Compound & Symmetry & System & Theory & Remark & Result \\
\hline
bilayer NiS2 & - & - & ML-r2SCAN+rVV10 & this method failed a lab check & work of adhesion 0.448 J/m^2 \\
Ni(001) deposited on K-ended KMgF$_{3}$(001) (cubic perovskite type) & - & - & ML-r2SCAN+rVV10 with HSE06 band edges & - & barrier height Φ$_{Bn}$ 5.58 eV \\
amorphous Ge62Al38 oxide & - & - & ML-r²SCAN & a learned potential made the glass & static k value 7.39 \\
SrAl2S4 & Cccm & - & ML-HSE & - & predicted E$_{gap}$ 4.84 eV \\
Ti11MnO4 & P63/mmc & - & ML-HSE & - & predicted E$_{gap}$ 0.00 eV \\
Ag1 O1 Sb1 Th1 & P4/nmm, No. 129 & - & ML-r²SCAN & - & incompressibility 95 GPa \\
C1 La1 Mn9 Si4 & I4/mcm, No. 140 & - & ML-r²SCAN & - & predicted E$_{gap}$ 0.00 eV \\
CsCl-type NdHg(100) contact on orthorhombic Sr$_{2}$PdO$_{3}$(001) & - & - & ML-r2SCAN+rVV10 with HSE06 band edges & this method failed a lab check; 4f levels left out & barrier height Φ$_{Bn}$ 0.42 eV \\
C$_{19}$H$_{12}$Se$_{2}$S$_{2}$ & C2/c, No. 15 & - & ML-r2SCAN+rVV10 & - & valence-band hole effective mass 5.4 m_0 \\
CoRh2Pt6 & C2/m & - & ML-r²SCAN & - & incompressibility 255 GPa \\
NaAmO2 & I41/amd & - & ML-HSE & - & predicted E$_{gap}$ 2.05 eV \\
Co3 Ni3 Pt1 Y1 & P6/mmm, No. 191 & - & ML-r²SCAN & - & predicted E$_{gap}$ 0.00 eV \\
Au5 Bi1 & Cmmm, No. 65 & - & ML-r²SCAN & - & free-carrier plasma frequency 5.91 eV \\
Ge2 Nb1 Ni9 & P4/mmm, No. 123 & - & ML-r²SCAN & - & incompressibility 219 GPa \\
GaGe2As & R3m & - & ML-r²SCAN & - & ΔE$_{f}$ -0.18 eV/atom \\
K2 Sn1 Te5 & I4/mcm, No. 140 & - & ML-r2SCAN+rVV10 & - & average LTC at 300 K excluding isotope scattering, from r2SCAN Boltzmann transport calculations 0.74 W m-1 K-1 \\
melt-quenched amorphous Si$_{0.51}$Sc$_{0.38}$Ta$_{0.11}$O$_{x}$N$_{y}$ (N/(N+O) = 0.28) & - & - & ML-r²SCAN & a learned potential made the glass & energy of formation per atom -2.62 eV/atom \\
Mg5O4S & Immm & (105) surface & ML-r2SCAN+rVV10 & - & VBM depth below vacuum 4.77 eV \\
Cs2K4Sr9I24 & P-1 & - & ML-r2SCAN+rVV10 & - & valence-band hole effective mass 5.7 m_0 \\
Ca2AlPN4 & Pmn21 & - & ML-r2SCAN, without spin-orbit coupling, over all directions & - & conduction-band effective mass 0.50 m_0 \\
Al10 Au6 Ca3 Cu12 Mg5 & Fddd, No. 70 & (021) facet & ML-r²SCAN & - & γ$_{surf}$ 1.21 J/m^2 \\
Au1 Ca2 F8 & C2/m, No. 12 & - & ML-r²SCAN & - & conduction-band effective mass 12.7 m_0 \\
Cr4 S8 Si1 & F$\bar{4}$3m, No. 216 & (110) facet, from the bulk band edges & ML-HSE & - & VBM depth below vacuum 6.37 eV \\
amorphous Ni86Al14 oxide & - & - & ML-r2SCAN+rVV10 & a learned potential made the glass & ΔE$_{form}$ -1.71 eV/atom \\